tetragonal CrMg3N4 (space group I-42m), N vacancy defect by ML-HSE06 (remark: further charges may be stable) => E(+1/0) - E_VBM 1.8 eV
triclinic C11H10N2O5 (space group P-1), (1-10)-oriented surface, from the bulk band edges by ML-HSE06 => E_vac − E_VBM 6.5 eV